We used a machine-learned model to estimate what the named method would give for every value below; these are not calculations or measurements. Some random noise has been added.

The surrogate r2SCAN data give the relaxed interfacial work of separation for the Bi(0001)/NiSi(210) (MnP structure) boundary decorated with F at a coverage of 1.12 ML (remark: not checked against measurements) as 0.2 J/m2.
When one Y atom in place of a host Ge atom and the N_i defect side by side in Ge (Fd-3m) is treated with surrogate HSE06, the association energy (energy released on pairing, with all species neutral) is 2.5 eV.
The value we adopt for the surrogate r2SCAN dopant segregation energy (positive if the dopant prefers the semiconductor interior to every interface site) of P on the Si sublattice at the Si(001) face beneath a layer of Ga (remark: an idealized interface) is -1.1 eV.
The table lists the surrogate r2SCAN relaxed work of adhesion for an overlayer of Au(111) on Sc2O3(110) (bixbyite structure) with 13.2 Cl atoms per square nanometre at the buried interface (remark: not checked against measurements) as 0.5 J/m2.
What does surrogate HSE06 give for the incremental interstitial binding energy of one Ag atom in an interstitial position bound to a single N4V defect in Ge (remark: all defects neutral)? 2.3 eV.
The table lists the surrogate HSE06 pairwise binding energy for a pair of adjacent defects in bulk 2H-WS2 comprising an interstitial Cu atom and the Co interstitial (remark: all defects neutral) as 0.41 eV.
For MgF2(110) (rutile structure) coated with In(101), with F impurities at 8.1e14 cm⁻² at the boundary (remark: this method failed a lab check: a work of adhesion's change between two substrates), the surrogate r2SCAN+rVV10 relaxed work of adhesion is about 1.0 J/m2.
In the surrogate r2SCAN+rVV10 description of Ag(111) on rutile-type IrO2(110) with Si at 10.0 atoms per nm² where the two meet (remark: this method has passed no lab check, and failed one on pairs that react), the relaxed separation energy per unit area is 1.7 J/m².
The pairwise binding energy for the 1NN complex of an interstitial Hf atom with one Fe atom in place of a host Si atom in SiC (P63mc) (remark: all defects neutral), according to surrogate HSE06, is 6.1 eV.
In this work, the pair stabilization energy (energy saved by combining two neutral defects into a neutral complex) for the N_Ge substitutional defect and Zn on the Ge sublattice side by side in germanium at the surrogate HSE06 level is 1.1 eV.
The short answer is that the surrogate r2SCAN interface segregation energy for an extra B atom between lattice sites at the interface between GdSi (FeB type) and Ge(110) (remark: an idealized interface) is about -4.0 eV.
For a single Al interstitial captured by a vacant As site in zinc-blende AlAs, the pair dissociation energy (energy needed to split the neutral pair into isolated neutral defects) at the surrogate HSE06 level of theory is about 3.02 eV.
In the case of the Sn-on-Si substitution at an interface site in the amorphous Ta0.8Zr0.2O2.4/SiGe3(001) stack (remark: an idealized interface; a learned potential made the glass), the interface segregation energy (lowest-energy interface site minus semiconductor bulk site) from surrogate r2SCAN is -0.4 eV.
In surrogate HSE06, the total binding energy (neutral cluster relative to all its separate neutral parts, positive if bound) associated with a vacancy decorated with one In and one Be on adjacent substitutional sites in Ge (Fd-3m) is about 2.0 eV.
